Note: every value here is a machine-learned estimate of the named method's result; none was calculated or measured. Some random noise has been added.

Density functional theory with estimated r2SCAN meta-GGA puts the relaxed work of separation (cost per unit area of detaching the film, with the impurity on the more favourable face) for an overlayer of Ta(110) on N-ended Ta2N(11-21) with 0.54 ML of nitrogen at the buried interface (remark: not checked against measurements) at 2.4 J/m².
For TiN(001) on Al-ended V2AlC(0001) with 9.3 sulfur atoms per square nanometre where the two meet (remark: this method has passed no lab check, and failed one on pairs that react), the estimated r²SCAN+rVV10 relaxed adhesion energy (work per area to split the interface, minimized over which surface keeps the impurity) is about 1.55 J/m².
Q: What is the estimated r²SCAN+rVV10 relaxed film-substrate work of separation for Sn(100) bonded to LiNbO3(11-20) with 6.5 atoms/nm² of hydrogen in between (remark: this method failed a lab check: a work of adhesion's change between two substrates)? A: 0.4 J/m².
The estimated r2SCAN meta-GGA prediction for the relaxed adhesion energy (work per area to split the interface, minimized over which surface keeps the impurity) of Bi(0001) on PtSi(111) with a sheet density of 1.1e15 aluminum atoms per cm² between them (remark: not checked against measurements) is about 0.7 J/m².
Note that the estimated r²SCAN+rVV10 relaxed work of separation for Na(110) on Sn-ended Zr2SnC(0001) with 9.7e14 atoms/cm² of chlorine where the two meet (remark: this method has passed no lab check, and failed one on pairs that react) is about 1.4 J/m².
When Ag(111) on NiSi2(111) with 4.0e14 magnesium atoms per square centimetre trapped beneath the film (remark: not checked against measurements) is treated with estimated r2SCAN meta-GGA, the impurity-modified work of separation is about 1.1 J/m².
System: Bi(0001) deposited over carbon impurities at 4.8e14 cm⁻² on polar orthorhombic hafnia-structured HfO2(110) (remark: this method failed a lab check: a work of adhesion's change between two substrates); functional: estimated r²SCAN+rVV10; work of separation after relaxation: 0.4 J/m².
Our estimated r2SCAN meta-GGA estimate of the separation energy per unit area (after relaxation, impurity kept on the side that minimizes the energy) for MgF2(110) coated with Al3Sc(111), with 8.4 atoms of titanium per square nanometre at the boundary (remark: not checked against measurements) is about 0.68 J/m².
In estimated r²SCAN+rVV10, the relaxed work of separation (impurity left on the energetically preferred surface) associated with Zn(0001) bonded to Ta2C(01-12) with chlorine at 2.2 atoms per nm² in between (remark: this method has passed no lab check, and failed one on pairs that react) is 2.0 J/m².
The estimated r2SCAN meta-GGA prediction for the work of adhesion (energy per area to part the interface into relaxed surfaces, leaving the impurity where the energy is lower) of Co(0001) on CaF2(111) with fluorine at 0.43 monolayer coverage trapped beneath the film (remark: not checked against measurements) is 0.45 J/m².
Within estimated r²SCAN+rVV10, the relaxed separation work for a layer of Au(111) on a substrate of BaWO4(001) with carbon at 9.5 atoms per nm² sandwiched between them (remark: this method failed a lab check: a work of adhesion's change between two substrates) comes to 0.67 J/m².
In the case of the K(110)/MoC(10-11) interface with 1.83 ML of nitrogen (remark: this method has passed no lab check, and failed one on pairs that react), the relaxed adhesion energy (work per area to split the interface, minimized over which surface keeps the impurity) from estimated r²SCAN+rVV10 is 1.8 J/m².
For an overlayer of Mo(110) on W2C(111) with 0.29 ML of chromium at the buried interface (remark: this method has passed no lab check, and failed one on pairs that react), the relaxed work of separation (cost per unit area of detaching the film, with the impurity on the more favourable face) at the estimated r²SCAN+rVV10 level of theory is 5.1 J/m².
For the interface between Ga(010) and MgF2(100) containing 14.3 atoms/nm² of boron (remark: this method failed a lab check: a work of adhesion's change between two substrates), estimated r²SCAN+rVV10 gives the work of separation as 0.4 J/m².
Estimated r²SCAN+rVV10 work of separation for NaCl(001) coated with Cr(110), with an amount of sulfur equivalent to 0.38 ML at the boundary (remark: this method failed a lab check: a work of adhesion's change between two substrates): 0.4 J/m².
